Task: estimate the ML-DFT (r2SCAN) result for Hf2NiS4 (No. 8) (remark: without LO-TO splitting).
Answer: highest-frequency Γ mode without LO–TO splitting 383 cm⁻¹

Q: What does ML-r2SCAN+rVV10 give for one molybdenum and one hafnium atom with their lattice sites swapped in Mo2HfO8 (No. 12) (charge: 0)?
A: The E_f (close antisite pair) is 2.89 eV.